## O4 Ra1 Ru1 (Pnma, #62), oxygen monovacancy
ML-r²SCAN with HSE06 band edges results
remark: further charges may be stable
(−/0) acceptor level above the valence band: 2.07 eV